## chromium(110) on a magnesium titanate (0001) substrate
ML-r2SCAN+rVV10 results
remark: this method failed a lab check
contact angle θ: 127 °

## LiGaRh4O8 (F-43m)
ML-r2SCAN results
r2SCAN gap without SOC: 1.20 eV